Estimates from a network trained on simulations for real and hypothetical materials (not simulated directly):

Crystal; Symmetry; Functional; Interband imaginary permittivity ε″ at 0.5 eV
V5W4Pt; P4/mmm; ML-r²SCAN; 119